Machine-learning estimates for known or invented materials

glassy Hf/Li-doped Al2O3 (11 cation % Hf and 11 cation % Li) by ML-r2SCAN+rVV10 (remark: a learned potential made the glass) => energy of formation ΔE_f -3.23 eV/atom
interface of Al0.75Ga0.25N with In0.3125Al0.4375Ga0.25N on a (10−10) GaN substrate by ML-HSE06+SOC (remark: this method failed a lab check) => conduction band offset ΔE_c (positive if lower in the first layer) -1.13 eV
B1 Co1 Ru2 (No. 63) by ML-r2SCAN => elastic shear modulus 132 GPa
Ag1 Al2 Tb1 (No. 63), (1 3 1) slab by ML-r2SCAN => E_ads(H) from r2SCAN -0.60 eV
Al5 Bi1 Mg3 Te9 (No. 1), (-1 1 1) slab, from the bulk band edges by ML-HSE06 => ionization potential (IP) 5.86 eV
interface of NaSbO3 with LaAl0.5Sc0.5O3 on a (001) CaTiO3 substrate by an ML model of a dielectric-dependent hybrid+SOC (remark: this method failed a lab check) => conduction band offset ΔE_c (positive if lower in the first layer) 3.37 eV
Ba6 Ca5 O18 Pb4 Se1 (No. 148) by ML-r2SCAN => valence-band hole effective mass 2.80 mₑ
F8 Sc2 Sr1 (No. 12) by ML-r2SCAN+rVV10 => elastic shear modulus 46.3 GPa
K2ClF6 (I4/mmm) by ML-HSE06 => estimated bandgap 2.55 eV
glassy niobium-arsenic-phosphorus-tellurium (26 at.% Nb, 33 at.% As, 14 at.% P and 27 at.% Te) by ML-r2SCAN+rVV10 (remark: a learned potential made the glass) => modulus of elasticity 45.4 GPa
WSi2/ZnSe(110) interface by ML-r2SCAN => interfacial energy 2.13 J/m2
Fr2TlBiF6 (Fm-3m), neutral Tl vacancy, Tl-rich by ML-r2SCAN => energy of formation 2.21 eV
Li2 O3 Sn2 (No. 166), (0001) slab by ML-r2SCAN+rVV10 => ionization potential (IP) 4.28 eV
Mo1 N4 Ti2 (No. 51) by ML-r2SCAN => Drude plasma energy ħΩ_p 2.22 eV
Ca3 Hf1 O7 Sn1 (No. 4) by ML-G0W0 with spin-orbit coupling => estimated bandgap 6.14 eV
Mn14SiGeN16 (I-42m), Mn and Ge on each other's sites, charge: 0 by ML-r2SCAN => formation energy of a close antisite pair 0.54 eV
Cl1 F3 H8 N4 Zn4 (No. 8) by ML-r2SCAN => heat of formation -0.95 eV/atom
As1 Ge1 S1 (No. 52), P substituting for S by ML-r2SCAN+rVV10 with HSE06 band edges (remark: further charges may be stable) => acceptor ionization energy (1-/0) 1.26 eV
Mg2TeSe (I-42d), (102) surface by an ML model of the study of adsorption in HSE06 (starting from r2SCAN's structures) => energy of adsorption of OH from the Heyd–Scuseria–Ernzerhof (HSE06) functional 0.67 eV
1L-PtTe2 on a PdBi2 electrode by ML-r2SCAN+rVV10 => unrelaxed separation energy per unit area 0.46 J/m2
As5 Ga1 Ge3 (No. 9) by ML-r2SCAN => heat of formation -0.10 eV/atom
zinc-blende ZnTe(100) grown on tetragonal Sr2TiO4(001) by ML-r2SCAN+rVV10 (remark: this method failed a lab check) => ideal work of separation 0.81 J/m2
Co (I-43m), dilute Sr solute by ML-r2SCAN => solution energy relative to the elemental solute 4.12 eV
Hg1 P2 (No. 92), (1 0 0) slab, from the bulk band edges by ML-HSE06 => ionization potential (IP) 5.19 eV